Be₂CdHgSe₄ [Cm, No. 8], 300 K by ML-DFT (r2SCAN) -> frequency below which phonons contribute 50% of κL 33.9 1/cm
ZrTaRu₂ [P4/mmm, No. 123] by ML-DFT (r2SCAN) -> mean interband ε″ (800–2500 nm) 29.0
Li₃TlIn₂Te₃S₃ [P-1, No. 2] by ML-r2SCAN+rVV10 -> volume 27.4 Å3/atom
ScMgAgGa₂ [Imm2, No. 44] by ML-DFT (r2SCAN) -> imaginary part of the interband dielectric function at 1 eV 29.3
AlAs(111)A on top of InGaSb₂(100) [zincblende (110)], fit 3 by ML-r2SCAN+rVV10 -> shortest nearest-neighbor distance across the interface 2.55 Å
MgAl₂F₈ [Pma2, No. 28] by ML-DFT (r2SCAN) -> predicted ∂Eg/∂(ln V) -5.54 eV
Al₀.₅₆₂₅In₀.₄₃₇₅As/Ga₀.₅₆₂₅In₀.₄₃₇₅As heterojunction, strained to ZnTe (001) by ML-HSE06 with spin–orbit coupling -> predicted band gap of In₀.₄₃₇₅Al₀.₅₆₂₅As 1.14 eV
La(001)–CaMoO₄(112) interface by ML-r2SCAN+rVV10 -> interfacial spacing d 1.07 Å
MgAgSb [P4/nmm] by ML-DFT (r2SCAN) -> visible light transmittance of a 10 nm film 17.1 %
La4Sc2O9 [P21/c] by ML-DFT-PBEsol -> tensile modulus 127 GPa
V₃TcB₄ [Imm2, No. 44] by ML-DFT (r2SCAN) -> stiffness coefficient c66 255.0 GPa
Nb₆CoSnC₂ [P4/mmm, No. 123] by ML-DFT (r2SCAN) -> formation energy with SOC -0.31 eV/atom